Surrogate-model predictions.

Q: What does ML-r²SCAN+rVV10 give for a W (110)/rock salt-structured HfN (110) stack (remark: this method failed a lab check)?
A: The work of separation (WoS) is 4.26 J/m2.

Q: What does ML-r²SCAN+rVV10 give for CuPd(110) on Ni2Si(100) (Co2Si structure) (remark: this method failed a lab check)?
A: The work of separation (WoS) is 3.48 J/m2.

Q: What does ML-r²SCAN+rVV10 give for Ir(111) on YB6(111) (calcium hexaboride structure) (remark: this method failed a lab check)?
A: The work of separation (WoS) is 3.29 J/m2.

Q: What does ML-r²SCAN+rVV10 give for a Rh (111)/Ti-terminated 211 MAX-structured Ti$_2$SC (0001) stack (remark: this method failed a lab check)?
A: The work of separation (WoS) is 5.78 J/m2.

Q: What does ML-r²SCAN+rVV10 give for a V (110)/S-terminated 211 MAX-structured Ti$_2$SC (0001) stack (remark: this method failed a lab check)?
A: The work of separation (WoS) is 3.85 J/m2.

Q: What does ML-r²SCAN+rVV10 give for a Pb (111)/fluorite-structured CeO$_2$ (111) stack (remark: this method failed a lab check)?
A: The work of separation (WoS) is 0.64 J/m2.

Task: estimate the ML-r²SCAN+rVV10 result for a Cr (110)/V-terminated A15-structured V$_3$Si (001) stack (remark: this method failed a lab check).
Answer: work of separation (WoS) 4.19 J/m2

Task: estimate the ML-r²SCAN+rVV10 result for a CuAu (101)/Si-terminated A15-structured Mo$_3$Si (110) stack (remark: this method failed a lab check).
Answer: work of separation (WoS) 2.78 J/m2

Q: What does ML-r²SCAN+rVV10 give for a Pt (111)/B-terminated aluminium diboride-structured HfB$_2$ (0001) stack (remark: this method failed a lab check)?
A: The work of separation (WoS) is 4.57 J/m2.

Q: What does ML-r²SCAN+rVV10 give for Cu(001) on CaCO3(10−14) (calcite structure) (remark: this method failed a lab check)?
A: The work of separation (WoS) is 0.63 J/m2.

Task: estimate the ML-r²SCAN+rVV10 result for an AgMg (110)/Ti-terminated Mn5Si3-structured Ti$_5$Si$_3$ (0001) stack (remark: this method failed a lab check).
Answer: work of separation (WoS) 2.19 J/m2

Task: estimate the ML-r²SCAN+rVV10 result for a Ga (010)/Sc-terminated aluminium diboride-structured ScB$_2$ (11$\bar{2}$1) stack (remark: this method failed a lab check).
Answer: work of separation (WoS) 2.09 J/m2

Task: estimate the ML-r²SCAN+rVV10 result for Cd(0001) on CaWO4(112) (scheelite structure) (remark: this method failed a lab check).
Answer: work of separation (WoS) 0.39 J/m2

Task: estimate the ML-r²SCAN+rVV10 result for a TiN (001)/rock salt-structured KBr (110) stack (remark: this method failed a lab check).
Answer: work of separation (WoS) 0.36 J/m2

Task: estimate the ML-r²SCAN+rVV10 result for a Zn (0001)/anti-rutile-structured Ti$_2$N (111) stack (remark: this method failed a lab check).
Answer: work of separation (WoS) 2.08 J/m2

Task: estimate the ML-r²SCAN+rVV10 result for a Zn (0001)/Zr-terminated orthorhombic perovskite-structured CaZrO$_3$ (010) stack (remark: this method failed a lab check).
Answer: work of separation (WoS) 0.79 J/m2